Machine-learning estimates, not calculations

Task: estimate the ML-predicted DFT-HSE06 result for the lutetium–zinc complex (LuGa–ZnGa) in beta-Ga2O3 in C2/m.
Answer: pair binding energy (positive means attraction) for Fermi level at the host's own trapped hole's level 0.08 eV

Q: What does ML-DFT-HSE06 give for Ge on Ca's site next to O on F's site in CaF2 in Fm-3m (remark: shallow levels aren't counted)?
A: The transition level ε(+/2+) measured from the VBM is 2.15 eV.

Q: What does ML-DFT-HSE06 give for the vacancy–nitrogen complex (Vac(Hf)–N(i)) in monoclinic HfO2?
A: The pair binding energy (positive means attraction) for (Vac(Hf)-N(i))^5- from Vac(Hf)^4- + N(i)^- is -0.01 eV.

Task: estimate the estimated DFT-r2SCAN result for migration of the vanadium interstitial in 4H-SiC in P63mc (net charge 0).
Answer: migration barrier 2.68 eV

Task: estimate the ML-predicted DFT-HSE06 result for the hydrogen–manganese complex (H(i)–Mn(i)) in wurtzite AlN in P63mc (remark: shallow levels aren't counted).
Answer: transition level ε(3+/4+) measured from the VBM 0.28 eV

Task: estimate the surrogate DFT-r2SCAN result for vacancy-mediated silicon diffusion on the arsenic sublattice in zinc-blende GaAs in F-43m (doubly negative).
Answer: migration barrier 2.7 eV

Q: What does surrogate DFT-HSE06 give for the beryllium–silicon complex (BeGa–SiGa) in zinc-blende GaP?
A: The pair binding energy (positive means attraction) for Fermi energy at the valence band edge is 0.34 eV.

Task: estimate the surrogate DFT-HSE06 result for the silver–carbon complex (AgW–CSe) in 2H-WSe2 in P63/mmc (remark: shallow levels aren't counted).
Answer: acceptor ionization energy (-/0) 0.53 eV

Task: estimate the ML-DFT-HSE06 result for C on N's site next to Y on B's site in BN in F-43m.
Answer: pair binding energy (positive means attraction) for neutral defects 0.69 eV

Q: What does surrogate DFT-HSE06 give for the chlorine–silicon complex (ClO–SiZn) in wurtzite ZnO in P63mc?
A: The pair binding energy (positive means attraction) for neutral defects is -1.72 eV.

Task: estimate the ML-estimated DFT-HSE06 result for the gallium–magnesium complex (GaIn–MgIn) in cubic InP in F-43m.
Answer: pair binding energy (positive means attraction) for Fermi energy at mid-gap -0.01 eV

Task: estimate the ML-DFT-HSE06 result for the nitrogen–chlorine complex (N(O)–Cl(i)) in baddeleyite (ZrO2).
Answer: pair binding energy (positive means attraction) for (N(O)-Cl(i))^4+ from N(O)^3+ + Cl(i)^+ 0.86 eV